About these data: all values are estimated by a machine-learned model of the named method and are neither calculated nor measured. Some random noise has been added.

Evaluating the binding energy (positive if they attract) (between neutral defects) for vanadium on Si's site next to interstitial Ta in zinc-blende SiGe (F-43m, an ordered alloy) with estimated HSE06 gives 2.01 eV.
Within the estimated HSE06 approximation, the complex binding energy for neutral defects (energy cost of separating the pair) for a Be dopant on a Ge site complexed with a P dopant on a Ge site (Be_Ge–P_Ge) in zinc blende Si₀.₅Ge₀.₅ (atomically ordered alloy) takes the value 1.4 eV.
The estimated HSE06 number for the complex binding energy (neutral defects, energy released on pairing) of a pair made of a substitutional hafnium dopant and a substitutional sodium dopant in Ge is 2.46 eV.
With the estimated HSE06 functional, the association energy (neutral pair from neutral constituents, positive = bound) for a phosphorus substitutional adjacent to a platinum substitutional (P_Ge–Pt_Ge) in diamond-cubic Ge works out to about 1.5 eV.
In the case of a complex of an interstitial iron atom and an interstitial boron atom in diamond-cubic Ge, the E_b (energy cost of separating the pair) for neutral defects from estimated HSE06 is 2.7 eV.
Estimated interstitial trapping energy (energy before capture minus energy after, neutral charge states throughout) for interstitial W bound to a vacant site bordered by one Mg in substitutional positions in diamond-cubic Ge (Fd-3m) (estimated HSE06): 2.5 eV.
The value we adopt for the estimated HSE06 trap binding energy (last interstitial only, all species neutral, positive if trapped) of a vacancy whose nearest neighbours include one Ga in diamond-cubic germanium (Fd-3m, No. 227) after capturing an interstitial Pd atom is 3.69 eV.
The short answer is that the estimated HSE06 pairing energy (> 0 is attractive) for neutral defects for the As_Ge–Pt_i complex in diamond-cubic germanium is about 0.5 eV.
Checked the estimated HSE06 binding energy (positive if they attract) (between neutral defects) for the (Cr_Si + Li_Si) complex in zinc-blende SiGe (long-range-ordered alloy) and got about 0.63 eV.
The estimated HSE06 value of the complex binding energy for neutral defects (> 0 is attractive) for the cobalt–zirconium complex (Co(Si)–Zr(Si)) in silicon-I is about 1.71 eV.
The estimated HSE06 result for the binding energy (positive if they attract) (between neutral defects) of F(Ge)-Cu(Ge) in zinc-blende Si0.5Ge0.5 (atomically ordered alloy) is about 1.1 eV.
Next is Mn at an interstitial site bound to a vacant site bordered by four Zn in substitutional positions in Si (remark: all defects neutral), where estimated HSE06 puts the incremental interstitial binding energy at 1.60 eV.
The table lists the estimated HSE06 Eb (neutral pair from neutral constituents, energy released on pairing) for the C–Zr complex (C_Ge–Zr_Ge) in zinc-blende SiGe (F-43m, no. 216, an ordered alloy) as about 0.5 eV.
According to estimated HSE06, the binding energy (positive if they attract) (between neutral defects) for interstitial vanadium next to substitutional tantalum in Si-I equals 2.0 eV.
Going by estimated HSE06, the sequential binding energy (energy with which the preformed neutral cluster holds one further neutral interstitial) for the Ru_i defect held at the vacancy-centred Sb4V cluster in diamond cubic silicon should be about 1.3 eV.
Next is the sodium–selenium complex (Na_i–Se_Si) in diamond cubic silicon, where estimated HSE06 puts the complex binding energy for neutral pair from neutral constituents (energy released on pairing) at 0.8 eV.
When Ca on Ge's site next to interstitial Hf in zinc-blende SiGe (F-43m, an ordered alloy) is treated with estimated HSE06, the association energy for neutral pair from neutral constituents (energy cost of separating the pair) is 2.8 eV.
